Surrogate-model predictions

Task: estimate the estimated HSE06 result for a chromium–fluorine defect pair (Cr_{i}–F_{i}) in C (carbon) (#227).
Answer: complex binding energy (positive if bound) for Cr_{i}• + F_{i}′ -> (Cr_{i}-F_{i})× 1.96 eV

Q: What does ML-HSE06 give for a lutetium–magnesium defect pair (Lu_{Hf}–Mg_{Hf}) in m-hafnium oxide?
A: The complex binding energy (positive if bound) for Lu_{Hf}× + Mg_{Hf}• -> (Lu_{Hf}-Mg_{Hf})• is 0.76 eV.

Q: What does ML-HSE06 give for a beryllium–lithium defect pair (Be_{Zn}–Li_{i}) in wurtzite zinc oxide (#186)?
A: The complex binding energy (positive if bound) for Be_{Zn}× + Li_{i}• -> (Be_{Zn}-Li_{i})• is 0.21 eV.

Task: estimate the ML-HSE06 result for an arsenic–hafnium defect pair (As_{N}–Hf_{B}) in h-boron nitride (#194).
Answer: complex binding energy (positive if bound) for p-type limit, E_F = E_v -0.17 eV

Q: What does ML-HSE06 give for a boron–iron defect pair (B_{Al}–Fe_{i}) in 2H-aluminum nitride?
A: The complex binding energy (positive if bound) for E_F = E_v + E_g/2 is 0.82 eV.

Q: What does surrogate HSE06 give for Ag on Si's site next to interstitial N in diamond cubic Si (Fd-3m)?
A: The complex binding energy (positive if bound) for neutral defects is 1.45 eV.

Task: estimate the surrogate HSE06 result for a beryllium–tungsten defect pair (Be_{Ga}–W_{Ga}) in CuAu-type InGaAs2 (an ordered alloy).
Answer: complex binding energy (positive if bound) for Be_{Ga}′ + W_{Ga}• -> (Be_{Ga}-W_{Ga})× 0.26 eV

Q: What does ML-r2SCAN give for the arsenic–vacancy pair moving on the oxygen sublattice in rhombohedral lithium tantalate (singly positive)?
A: The migration barrier is 2.39 eV.

Task: estimate the ML-predicted HSE06 result for Sc on C's site next to Sc on Si's site in 4H-SiC (P63mc) (remark: shallow levels aren't counted).
Answer: (3+/2+) thermodynamic transition level below the conduction band edge 3 eV

Task: estimate the ML-HSE06 result for La on Ga's site next to Li on Ga's site in β-Ga2O3 (C2/m).
Answer: complex binding energy (positive if bound) for La_{Ga}× + Li_{Ga}′ -> (La_{Ga}-Li_{Ga})′ 0.62 eV

Task: estimate the ML-HSE06 result for a boron–carbon defect pair (B_{Be}–C_{Be}) in α-beryllium oxide (remark: shallow levels aren't counted).
Answer: (-/3-) thermodynamic transition level above the valence band edge 7.68 eV

Q: What does estimated HSE06 give for an indium–phosphorus defect pair (In_{Si}–P_{Si}) in beta-silicon nitride (#176) (remark: shallow levels aren't counted)?
A: The (2-/4-) thermodynamic transition level above the valence band edge is 5.54 eV.

Q: What does ML-predicted HSE06 give for a lithium–silicon defect pair (Li_{Ge}–Si_{O}) in rutile germanium dioxide (#136)?
A: The complex binding energy (positive if bound) for Li_{Ge}′′′ + Si_{O}•• -> (Li_{Ge}-Si_{O})′ is 3.96 eV.

Task: estimate the estimated r2SCAN result for interstitial germanium (Ge_{i}) diffusion in monoclinic zirconia (doubly positive).
Answer: migration barrier 2.84 eV

Q: What does ML-r2SCAN give for the zinc–vacancy pair moving on the silicon sublattice in fluorite-type nickel disilicide?
A: The migration barrier is 1.8 eV.

Task: estimate the ML-estimated HSE06 result for a phosphorus–oxygen defect pair (P_{O}–O_{i}) in corundum (alumina).
Answer: complex binding energy (positive if bound) for P_{O}•• + O_{i}× -> (P_{O}-O_{i})•• 3.17 eV

Q: What does ML-predicted HSE06 give for interstitial iron (Fe_{i}) diffusion in bixbyite scandium oxide (doubly positive)?
A: The migration barrier is 1.38 eV.

Task: estimate the ML-predicted HSE06 result for a vacancy of O next to interstitial In in bixbyite In2O3 (Ia-3).
Answer: complex binding energy (positive if bound) for V_{O}• + In_{i}• + e⁻ -> (V_{O}-In_{i})• 1.27 eV

Task: estimate the ML-r2SCAN result for interstitial nickel (Ni_{i}) diffusion in zinc-blende ZnS (doubly positive).
Answer: migration barrier 0.75 eV

Task: estimate the ML-predicted HSE06 result for a fluorine–manganese defect pair (F_{O}–Mn_{Mg}) in MgO (magnesium oxide) (#225).
Answer: complex binding energy (positive if bound) for neutral defects 1.63 eV

Task: estimate the estimated r2SCAN result for Nb migration by the interstitial mechanism in InGaZnO4 (P2/m) (ordered crystalline, charge +4).
Answer: migration barrier 1.46 eV

Task: estimate the ML-estimated HSE06 result for B on Hf's site next to In on Si's site in HfSiO4 (I41/amd).
Answer: complex binding energy (positive if bound) for B_{Hf}• + In_{Si}• -> (B_{Hf}-In_{Si})•• 1.56 eV

Q: What does estimated HSE06 give for a zinc–vacancy defect pair (Zn_{Si}–V_{Si}) in α-quartz silica?
A: The complex binding energy (positive if bound) for neutral defects is 2.68 eV.

Q: What does ML-estimated HSE06 give for a sulfur–vacancy defect pair (S_{O}–V_{O}) in HfZrO4 (HZO) (#7) (an ordered alloy)?
A: The complex binding energy (positive if bound) for S_{O}•• + V_{O}•• -> (S_{O}-V_{O})•••• is 0.54 eV.